According to ML-r2SCAN+rVV10, 1L-α-In2Se3 (octahedral In down) supported on IrO2(110) has a rigid work of separation of 0.96 J/m^2.

According to ML-r2SCAN+rVV10, the Ag2ZnGeS4 (001) surface in I-42m has a specific surface energy of 0.57 J/m^2.

At the ML-r2SCAN level, Rb7SrTi2O3F11 in P3m1 (T = 300 K) shows a kL (no isotope scattering) of 0.76 W m-1 K-1.

At the ML-r2SCAN level, crystalline Zr3HfN4 on amorphous ZrO2 (remark: a learned potential made the glass; this method failed a lab check) shows a WF_eff of 3.44 eV.